Estimates for ideal, clean interfaces

film of cubic TbAs(100) on hexagonal ScB<sub>2</sub>(0001) by ML-predicted r2SCAN+rVV10 -> W<sub>sep</sub> 2.26 J/m^2
Pnnm PtGe2(101) on P63/mmc Be(10-11) by ML-predicted r2SCAN+rVV10 -> W<sub>sep</sub> 2.6 J/m^2
film of trigonal Ti<sub>3</sub>O(10-10) on hexagonal Tb(10-11) by ML-predicted r2SCAN+rVV10 -> W<sub>sep</sub> 3.02 J/m^2
film of hexagonal NiSb(10-11) on orthorhombic CrB<sub>4</sub>(100) by ML-predicted r2SCAN+rVV10 -> W<sub>sep</sub> 3.89 J/m^2